crystal, space group, system, functional, result
tetragonal Ce4GeSiS2, I-4m2, -, ML-DFT-r2SCAN, longitudinal sound speed 4.6 km/s
monoclinic Li6Br5Cl, C2/m, -, ML-r2SCAN+rVV10, distance to the next conduction band 0.9 eV
monoclinic CeTi10Cu2Ge10, C2/c, -, ML-DFT-r2SCAN, elastic constant (C66) 88 GPa
"Pa-3 MgTe2(110) on Fm-3m Cu(110), fit 4", -, -, ML-r2SCAN+rVV10, shortest distance across 2.5 Å
orthorhombic Ho3Re, Pnma, -, ML-DFT-r2SCAN, highest plasma frequency 2.1 eV
CaLu2O4, Pnma, "(101) surface, from the bulk band edges", ML-DFT-r2SCAN, electron affinity 1.5 eV
full-Heusler Ba2HgSn, -, -, ML-DFT-r2SCAN, refractive index 5.1
orthorhombic lanthanum arsenate (LaAsO4), Cmcm, -, ML-DFT-r2SCAN, estimated least direct gap slope with log volume -3.0 eV